Estimated by a model fitted to DFT

Pt₃Sn(111) bonded to C(001) (diamond type)
functional: ML-predicted r2SCAN+rVV10
remark: this method failed its lab check
ideal work of separation (W_sep): 3.09 J m⁻²

In(101) on Ta2C(01−12) (anti-CdI2 structure)
functional: ML-predicted r2SCAN+rVV10
remark: this method has passed no lab check, and failed one on pairs that react
ideal work of separation (W_sep): 2.76 J m⁻²